These calculated values have been blurred a little, so none is exact

- zirconium silicate in I4₁/amd, No. 141, N_O: approximate hybrid DFT (HSE06) (remark: N_O(+5) can rearrange into a lower defect; N_O(+5) may not be converged; the host may rearrange around N_O(+4); the host may rearrange around N_O(+5)) trap level E_t − E_v (5+/4+) 0.85 eV
- β-gallium oxide in C2/m, No. 12, C_O–C_O: approximate hybrid DFT (HSE06) trap level E_t − E_v (2+/+) 2.32 eV
- baddeleyite (zirconia), Sr_Zr–Nb_Zr: approximate hybrid DFT (HSE06) (remark: the host may rearrange around Sr_Zr(0)) binding energy of the complex (neutral pair from neutral constituents, > 0 is attractive) 2.42 eV
- monoclinic hafnium oxide, Cuᵢ–Mg_Hf: approximate hybrid DFT (HSE06) trap level E_t − E_v (+/0) 0.71 eV
- 2H-tungsten diselenide in P6₃/mmc, No. 194, Hᵢ–Hᵢ: approximate hybrid DFT (HSE06) binding energy of the complex (Hᵢ (q = 0) + Hᵢ (q = 0) ⇌ (Hᵢ-Hᵢ) (q = 0), > 0 is attractive) 1.68 eV
- Si2N2O in Cmc21, F on O's site next to a vacancy of N: approximate hybrid DFT (HSE06) (remark: F_O–v_N can rearrange into a lower defect; v_N can rearrange into a lower defect) binding energy of the complex (F_O (q = -1) + V_N (q = -1) ⇌ (F_O-V_N) (q = -2), > 0 is attractive) 0.03 eV
- wurtzite gallium nitride in P6₃mc, No. 186, F_N–C_N: approximate hybrid DFT (HSE06) binding energy of the complex (Fermi level at the conduction band minimum, > 0 is attractive) 0.62 eV
- alpha-Al2O3 in R-3c, F on O's site next to interstitial O: approximate hybrid DFT (HSE06) (remark: F_O–O_i(0) has rearranged away from the named sites) binding energy of the complex (neutral pair from neutral constituents, > 0 is attractive) 5.37 eV
- w-aluminum nitride, Li_Al–Ge_Al: approximate hybrid DFT (HSE06) binding energy of the complex (Fermi level at the valence band maximum, > 0 is attractive) -0.4 eV
- alpha-quartz SiO2 in P3221, B on Si's site: approximate hybrid DFT (HSE06) trap depth E_c − E_t (+/0) 7.22 eV
- 3C-silicon carbide in F4̄3m, No. 216, C_Si–C_Si: approximate hybrid DFT (HSE06) binding energy of the complex (C_Si (q = 0) + C_Si (q = 0) + 2 h⁺ ⇌ (C_Si-C_Si) (q = +2), > 0 is attractive) 0.16 eV
- diamond cubic Si in Fd-3m, Pt on Si's site next to interstitial H: approximate hybrid DFT (HSE06) binding energy of the complex (neutral pair from neutral constituents, > 0 is attractive) 1.71 eV
- rutile TiO2 in P42/mnm, F on O's site next to F on O's site: approximate hybrid DFT (HSE06) (remark: sensitive to the host's soft mode) binding energy of the complex (Fermi level at the host's own trapped hole's level, > 0 is attractive) 0.33 eV
- GeO2 in P42/mnm, Hf migration by the vacancy mechanism, rutile, on Ge's site, paired with a vacancy of Ge, charge -4: approximate hybrid DFT (HSE06) E_m along [1 1 0] 3.3 eV
- zinc-blende cadmium telluride in F4̄3m, No. 216, Ga_Cd–As_Te: approximate hybrid DFT (HSE06) binding energy of the complex (As_Te (q = -1) + Ga_Cd (q = +1) ⇌ (As_Te-Ga_Cd) (q = 0), > 0 is attractive) 1.28 eV
- bixbyite In2O3 in Ia-3, Ge on In's site next to N on O's site: approximate hybrid DFT (HSE06) binding energy of the complex (Ge_In (q = +1) + N_O (q = +2) ⇌ (Ge_In-N_O) (q = +3), > 0 is attractive) 0.16 eV
- rhombohedral LaAlO3 in R-3c, N on O's site next to a vacancy of O: approximate hybrid DFT (HSE06) (remark: N_O–v_O(+6) may not be converged; N_O–v_O(+5) may not be converged) trap level E_t − E_v (6+/5+) 0.25 eV
- beta-Si3N4 in P63/m, B on Si's site next to B on Si's site: approximate hybrid DFT (HSE06) (remark: the host may rearrange around B_Si–B_Si(+1); the host may rearrange around B_Si–B_Si(0)) trap level E_t − E_v (+/0) 1.2 eV
- IGZO in P2/m, No. 10, N_O–F_O, an ordered alloy: approximate hybrid DFT (HSE06) (remark: F_O–N_O(+4) may not be converged) trap level E_t − E_v (4+/3+) 0.22 eV
- ordered Hf₀.₅Zr₀.₅O₂ in Pc, No. 7, Sr_Hf–C_O, an ordered alloy: approximate hybrid DFT (HSE06) binding energy of the complex (C_O (q = +2) + Sr_Hf (q = -2) ⇌ (C_O-Sr_Hf) (q = 0), > 0 is attractive) 1.55 eV
- wurtzite zinc oxide in P6₃mc, No. 186, Hᵢ–V_O: approximate hybrid DFT (HSE06) (remark: the atom fills the vacancy) binding energy of the complex (neutral pair from neutral constituents, > 0 is attractive) 0.83 eV
- hexagonal boron nitride, Si_B–N_B: approximate hybrid DFT (HSE06) (remark: the host may rearrange around N_B–Si_B(0)) binding energy of the complex (Fermi level in the middle of the gap, > 0 is attractive) 0.08 eV
- cubic Y2O3 in Ia-3, F on O's site next to N on O's site: approximate hybrid DFT (HSE06) binding energy of the complex (F_O (q = +1) + N_O (q = -1) ⇌ (F_O-N_O) (q = 0), > 0 is attractive) 0.2 eV
- CaF2 in Fm-3m, Na migration by the vacancy mechanism, fluorite-type, on Ca's site, paired with a vacancy of Ca, charge -3: approximate hybrid DFT (HSE06) (remark: The guest and the vacancy have formal charges of one sign, so they may repel, and be kept together only by the definition) migration energy (E_m) for three-dimensional transport 1.72 eV
- 2H-molybdenum disulfide in P6₃/mmc, No. 194, V_Mo–C_S: approximate hybrid DFT (HSE06) (remark: C_S–v_Mo can rearrange into a lower defect) trap level E_t − E_v (0/-) 1.12 eV
- zinc-blende ZnS, V_Zn–Cl_S: approximate hybrid DFT (HSE06) binding energy of the complex (Fermi level at the conduction band minimum, > 0 is attractive) 1.59 eV
- C in Fd-3m, O migration by the vacancy mechanism, diamond-cubic, on C's site, paired with a vacancy of C, charge -1, unpaired electrons: 3: approximate hybrid DFT (HSE06) (remark: The lowest form's or the saddle's largest moves, in the smaller cell and then in HSE06, add up to over 0.8 Å, so HSE06's value is less sure; If the spin changes on the way, to 1 unpaired electrons, the barrier in r2SCAN could be as low as 4.81 eV; If the spin changes on the way, to 1 unpaired electrons, the barrier in HSE06 could be as low as 5.16 eV) migration energy (E_m) for three-dimensional transport 5.53 eV
- periclase (magnesium oxide), N_O: approximate hybrid DFT (HSE06) trap level E_t − E_v (+/0) 1.05 eV
- diamond-cubic Ge in Fd-3m, Bi on Ge's site next to interstitial F: approximate hybrid DFT (HSE06) binding energy of the complex (neutral pair from neutral constituents, > 0 is attractive) 1.55 eV
- hexagonal lanthanum oxide in P3̄m1, No. 164, carbon diffusing interstitially, -2 charge state: approximate DFT (r2SCAN) energy barrier for migration within the (0 0 1) plane 2.05 eV
- ordered zinc-blende In₀.₅Ga₀.₅As in P4̄m2, No. 115, carbon diffusing interstitially, neutral, unpaired electrons: 2: approximate DFT (r2SCAN) (remark: The search reached its limit of time before it had tried every likely hop, so a lower path is likelier than usual; In r2SCAN, with 0 unpaired electrons, a form that isn't compact lies up to 0.2 eV below the one that the barrier counts from; In r2SCAN, at the highest saddle, a mostly filled level lies 0.22 eV above the host's conduction edge, so with that method's gap the defect may not hold this charge there; In HSE06 the form with 0 unpaired electrons is 0.08 eV lower, and its own barrier is 0.68 eV) energy barrier for migration within the (0 0 1) plane 0.67 eV